Estimated by a model fitted to DFT

- wurtzite AlN (P63mc), As-on-N substitution with Ca occupying one Al site as its nearest neighbour: estimated HSE06 (remark: shallow levels aren't counted) location of ε(+2/+1) above the valence band edge 1.21 eV
- α-quartz SiO2 (P3221), strontium at a silicon site beside an antimony atom occupying a silicon site: ML-estimated HSE06 (remark: shallow levels aren't counted) (+2/+1) level measured from the valence band maximum 0.5 eV